ML-r2SCAN+rVV10 with HSE06 band edges gives a fcc Cu(110) contact on cubic AlAs(110) (remark: this method failed a lab check) an electron barrier of 0.91 eV.
ML-r2SCAN+rVV10 with HSE06 band edges predicts that P4/mmm TiAl(101) on Pna21 CdP2(010) (remark: this method failed a lab check) has an electron barrier of 1.10 eV.
ML-r2SCAN+rVV10 with HSE06 band edges gives a hexagonal Re(10-11) contact on tetragonal Ga2AsP(112) [zincblende (110)] (remark: this method failed a lab check) an electron barrier of 0.77 eV.
ML-r2SCAN+rVV10 with HSE06 band edges predicts that a cubic TiN(100) contact on cubic Rb2PbCl6(111) (remark: this method failed a lab check) has an electron barrier of -0.10 eV.
ML-r2SCAN+rVV10 with HSE06 band edges predicts that a hexagonal TaSi2(10-10) contact on rock-salt KI(100) (remark: this method failed a lab check) has an electron barrier of 1.41 eV.
ML-r2SCAN+rVV10 with HSE06 band edges predicts that Pnma CoB(001) on P63/mmc InGaO3(0001) (remark: this method failed a lab check) has an electron barrier of -0.03 eV.
ML-r2SCAN+rVV10 with HSE06 band edges predicts that an orthorhombic Pt3Ge2(001) contact on orthorhombic Ba2ZnAs2(010) (remark: this method failed a lab check) has an electron barrier of 0.48 eV.
ML-r2SCAN+rVV10 with HSE06 band edges gives a tetragonal InBi(001) contact on α-ThSiO4(100) (remark: this method failed a lab check) an electron barrier of 2.89 eV.
ML-r2SCAN+rVV10 with HSE06 band edges gives a cubic HoTl(111) contact on orthorhombic Y3GaO6(110) (remark: this method failed a lab check; 4f levels left out) an electron barrier of 0.96 eV.
ML-r2SCAN+rVV10 with HSE06 band edges predicts that P-3m1 Ta2C(01-11) on I4/mmm SnF4(001) (remark: this method failed a lab check) has an electron barrier of 0.05 eV.
ML-r2SCAN+rVV10 with HSE06 band edges predicts that a tetragonal Nb4O5(100) contact on cubic Ge(100) (remark: this method failed a lab check) has an electron barrier of 0.63 eV.
ML-r2SCAN+rVV10 with HSE06 band edges predicts that a hexagonal C(0001) contact on tetragonal RbAgO(101) (remark: this method failed a lab check) has an electron barrier of 2.15 eV.
ML-r2SCAN+rVV10 with HSE06 band edges gives Fm-3m Al(111) on I4/mcm Ba3TiS5(001) (remark: this method failed a lab check) an electron barrier of 0.56 eV.
ML-r2SCAN+rVV10 with HSE06 band edges predicts that a hexagonal Tc(0001) contact on orthorhombic Sr2Sn(001) (remark: this method failed a lab check) has an electron barrier of 0.29 eV.
ML-r2SCAN+rVV10 with HSE06 band edges gives an orthorhombic Cu3Sn(001) contact on cubic HfPdSn(110) (remark: this method failed a lab check) an electron barrier of 0.17 eV.
ML-r2SCAN+rVV10 with HSE06 band edges gives R-3m HgIn(01-12) on Pca21 HfO2(110), fit 2 (remark: this method failed a lab check) an electron barrier of 2.12 eV.